Approximate values from a learned model for possibly hypothetical materials (not calculations).

Calculations on a film of Os$_{3}$Sc on amorphous Al$_{2}$O$_{3}$, with 7 O/nm² at the interface with ML-r2SCAN (remark: a learned potential made the glass; this method failed a lab check) yield a gate electrode EWF of 4.42 eV. With ML-r2SCAN, we obtain for amorphous S70La27Ti3 oxynitride with 40% N (remark: a learned potential made the glass) a formation energy per atom (ΔE$_{f}$) of -1.91 eV/atom.